These calculated values have been blurred a little, so none is exact

{"compound": "monoclinic HfO2", "space_group": "P21/c, monoclinic", "system": "interstitial lithium atom next to a sulfur dopant on an oxygen site (Li_i–S_O)", "method": "approximate DFT-HSE06", "remark": "S_O–Li_i(+5) may not be converged; a level of S_O–Li_i may be missing", "binding energy (positive if they attract) (S_O(+4) + Li_i(+1) → S_O–Li_i(+5)) [eV]": -0.37}
{"compound": "4H-SiC", "space_group": "P63mc, hexagonal", "system": "interstitial nitrogen atom next to a titanium dopant on a silicon site (N_i–Ti_Si)", "method": "approximate DFT-HSE06", "remark": "Ti_Si–N_i can rearrange into a lower defect; N_i can rearrange into a lower defect", "binding energy (positive if they attract) (Fermi level at the conduction band's bottom) [eV]": 1.46}
{"compound": "2H-AlN", "system": "interstitial hydrogen atom next to an aluminum vacancy defect (H_i–Vac_Al)", "method": "approximate DFT-HSE06", "remark": "v_Al can rearrange into a lower defect", "binding energy (positive if they attract) (Fermi level at the valence band's top) [eV]": 1.72}
{"compound": "ZrO2", "space_group": "P42/nmc", "system": "Cl migration by the interstitial mechanism, tetragonal, charge +1", "method": "approximate DFT-r2SCAN", "remark": "r2SCAN's barrier changed by -1.27 eV from the smaller supercell to the larger, so it may not be converged in the cell's size; With this defect the whole of the smaller supercell can distort from the tetragonal structure, and fall in r2SCAN by 1.2 eV", "migration barrier (within the (0 0 1) plane) [eV]": 0.8}